# Neural-network predictions for materials that may not exist

- Mg7Pt23Au4 [Cmmm], (010) surface: ML-DFT-r2SCAN surface energy 1.2 J/m2
- (100)-oriented MnGaAlTe3Se surface [P1, #1]: ML-r2SCAN+rVV10 surface energy 0.5 J/m2